Calculated results with some random noise added

Interstitially diffusing Sn in the +4 charge state in rhombohedral YOF was studied in approximate HSE06 (remark: The r2SCAN search in the smaller supercell gave a path whose top lies 0.7 eV above this path's highest saddle in that same cell; In r2SCAN a form with the displaced host atom further from the guest, or the host further rearranged, lies up to 0.1 eV below the lowest compact form; In r2SCAN the search met a form with two or more host atoms on other elements' sites, 3.7 eV under the path's top; The r2SCAN search in 96 sites also met a path whose top is at only about 2.3 eV; The lowest form's or the saddle's largest moves, in the smaller cell and then in HSE06, add up to over 0.8 Å, so HSE06's value is less sure), where its activation energy for migration (within the (0 0 1) plane) equals 3.14 eV. The Zr_Ta–V_Ta complex in TaC (rock-salt) was studied in approximate r2SCAN, where its migration enthalpy (in all three dimensions) equals 5.52 eV. Within approximate r2SCAN, Cl interstitial with charge +1 in Sc2O3 (space group Ia-3) (bixbyite) is found to have an energy barrier for diffusion (excluding formation) (in all three dimensions) of 1.45 eV. Within approximate HSE06, diffusing Au interstitials with charge -1 in 4H-SiC is found to have a hopping barrier for long-range diffusion (within the (0 0 1) plane) of 1.99 eV. Pt_i [+2] in Hf0.5Zr0.5O2 in hafnia's polar orthorhombic form, with Hf and Zr in alternate (001) planes was studied in approximate r2SCAN, where its migration barrier (along [1 0 0]) equals 2.03 eV. Within approximate r2SCAN, Hf atom at an interstitial site with charge 0 in WS2 (space group P63/mmc) (bulk 2H) (remark: In r2SCAN a form with the displaced host atom further from the guest, or the host further rearranged, lies up to 0.2 eV below the lowest compact form; If the spin changes on the way, to 2 unpaired electrons, the barrier in r2SCAN could be as low as 0.64 eV; If the spin changes on the way, to 2 unpaired electrons, the barrier in HSE06 could be as low as 0.69 eV) is found to have a migration enthalpy (within the (0 0 1) plane) of 1.01 eV. Within approximate r2SCAN, the 0 state of interstitial Ar atoms in cubic BN is found to have a migration barrier (in all three dimensions) of 1.51 eV. Within approximate r2SCAN, Cr in interstitial configuration with charge +2 in Si2N2O (orthorhombic, unpaired electrons: 4) is found to have a migration enthalpy (along [0 0 1]) of 0.52 eV. Interstitial hydrogen diffusion in W (space group Im-3m) (bcc) was studied in approximate r2SCAN, where its migration enthalpy (in all three dimensions) equals 0.15 eV. Within approximate HSE06, migration of interstitial Zn in AlAs (space group F-43m) (zinc-blende, charge 0) is found to have a hopping barrier for long-range diffusion (in all three dimensions) of 0.99 eV. Na_i, q = +1 in diamond was studied in approximate HSE06, where its rate-limiting migration barrier (in all three dimensions) equals 1.94 eV. Within approximate r2SCAN, Al migration by the vacancy mechanism in Au (space group Fm-3m) (fcc, on Au's site, paired with a vacancy of Au) is found to have a migration barrier (in all three dimensions) of 0.46 eV. As_i carrying total charge -1 in BeO (space group P63mc) (wurtzite) was studied in approximate r2SCAN, where its migration energy (in all three dimensions) equals 1.62 eV. Within approximate r2SCAN, Li_i, q = +1 in ZrSiO4 (zircon-type) is found to have an activation energy for migration (along [0 0 1]) of 0.33 eV. Pt on the Ti site paired with a Ti vacancy in hcp Ti was studied in approximate r2SCAN, where its migration barrier (within the (0 0 1) plane) equals 1.15 eV. Ti in interstitial configuration, q = +2 in Si3N4 (space group P63/m) (β-phase, unpaired electrons: 2) was studied in approximate HSE06, where its migration energy (along [0 0 1]) equals 0.73 eV.